Estimates, from a fitted model

Table. ML-estimated thermal conductivity [W/(cm K)].
Ir0.536Br0.134S2, 0.055
LuSc3O6 (lutetium scandium oxide), 0.075
Cu0.68Ag0.3InTe1.25S0.75, 0.011
Rb3Bi2Cl9 (rubidium bismuth chloride) (P-3m1), 0.0038
Ca6OS5, 0.076
LiZnF3 (lithium zinc fluoride), 0.036
Ga2P (gallium phosphide), 0.08
Ca0.98Mg0.02CO3, 0.023
Co4P12S, 0.17
Sc2BiS (scandium bismuth sulfide) (Pnma), 0.12
RbBa2AlSi2 (rubidium barium aluminum silicide), 0.009
ZrW3S8, 0.15
NaGaS2 (sodium gallium sulfide), 0.035
RbI2O3F5, 0.0061
Sm4AgCrO8 (samarium silver chromium oxide), 0.014
Eu10Si4Te3As14, 0.013
K2SiSe3, 0.009
K0.03Na0.97BiTe2, 0.0062
La2HfO5 (lanthanum hafnium oxide), 0.035
Ba5Ta2SiN2O5, 0.014
Rb0.5Cs1.5SBr6 (Fm-3m), 0.0050
Ag2Si4O9, 0.026
Sn0.3Ge0.7 (tin germanide), 0.078
Ca1.9Gd2.1Bi3 intermetallic (I-43d), 0.013
BO, 0.64
TmOsP3 (thulium osmium phosphide), 0.074
Cr3Cs6B2As10, 0.013
Zr5H7S (P21/c), 0.18
YCoSn intermetallic, 0.028
NaTbZn6S8 (sodium terbium zinc sulfide), 0.018
CsDyMo2H2WO9, 0.025
MgSnAs2, 0.056